Approximate values from a learned model for materials that may not exist.

ML-r²SCAN run on trigonal NbCrGaP [No. 164] finished: R(650 nm) = 51.2 %
ML-r²SCAN run on tetragonal CrCo6Ga [No. 123] finished: R(650 nm) = 67.7 %
ML-r²SCAN run on monoclinic HfAl5CuRh2Au3 [No. 5] finished: R(650 nm) = 56.6 %
ML-r²SCAN run on orthorhombic Zr2MnPt2 [No. 71] finished: R(650 nm) = 55.6 %
ML-r²SCAN run on cubic Ni5HgSb [No. 225] finished: R(650 nm) = 59.9 %
ML-r²SCAN run on tetragonal SrNa4P3 [No. 123] finished: R(650 nm) = 16.7 %
ML-r²SCAN run on monoclinic Hf6Nb2Si2C3 [No. 12] finished: R(650 nm) = 50.3 %
ML-r²SCAN run on tetragonal Nb4Rh5In [No. 123] finished: R(650 nm) = 60.9 %
ML-r²SCAN run on trigonal Sr2Zn2SiNi6As4 [No. 164] finished: R(650 nm) = 51.0 %
ML-r²SCAN run on tetragonal Y9Pa2Co18B16C9 [No. 139] finished: R(650 nm) = 55.0 %
ML-r²SCAN run on orthorhombic Sc2Rh [No. 63] finished: R(650 nm) = 54.1 %
ML-r²SCAN run on tetragonal Zn4In4Ga [No. 139] finished: R(650 nm) = 89.7 %
ML-r2SCAN+rVV10 run on La4As3Se [Cmmm] finished: R(650 nm) = 30.1 %
ML-r²SCAN run on orthorhombic Pt2RuIrGe2 [No. 72] finished: R(650 nm) = 53.9 %
ML-r²SCAN run on tetragonal TiCoPtZn [No. 99] finished: R(650 nm) = 51.9 %
ML-r²SCAN run on rhombohedral Ba2La [No. 166] finished: R(650 nm) = 59.5 %
ML-r²SCAN run on O6Ga [R-3] finished: R(650 nm) = 7.0 %
ML-r²SCAN run on monoclinic Ca3Cu18Sn4Pt5 [No. 15] finished: R(650 nm) = 63.9 %
ML-r²SCAN run on orthorhombic Hf3AlB4 [No. 47] finished: R(650 nm) = 50.0 %
ML-r²SCAN run on Pt2TaSn [P63/mmc] finished: R(650 nm) = 48.7 %
ML-r²SCAN run on trigonal SrMgPt2Zr2 [No. 164] finished: R(650 nm) = 47.2 %
ML-r²SCAN run on Li3CoSn12W4 [Fm-3m] finished: R(650 nm) = 51.4 %
ML-r²SCAN run on monoclinic Y6GaCo17SiB3 [No. 11] finished: R(650 nm) = 57.3 %
ML-r2SCAN+rVV10 run on monoclinic Ga5GeBiTe5P8 [No. 10] finished: R(650 nm) = 41.4 %
ML-r²SCAN run on rhombohedral Zr2SnP [No. 160] finished: R(650 nm) = 50.5 %
ML-r²SCAN run on Ge5Zn3 [P4/mmm] finished: R(650 nm) = 68.0 %
ML-r²SCAN run on Nb3RhCo2 [P4/mmm] finished: R(650 nm) = 58.6 %
ML-r²SCAN run on Ca2La2ZnSi6Ag [I4/mmm] finished: R(650 nm) = 46.3 %
ML-r²SCAN run on Ga2Co3Ag [P4/mmm] finished: R(650 nm) = 54.3 %
ML-r2SCAN+rVV10 run on tetragonal YCuNiS4 [No. 123] finished: R(650 nm) = 39.8 %
ML-r²SCAN run on cubic NRhSb [No. 216] finished: R(650 nm) = 42.2 %
ML-r²SCAN run on tetragonal MnAlAs2 [No. 122] finished: R(650 nm) = 15.3 %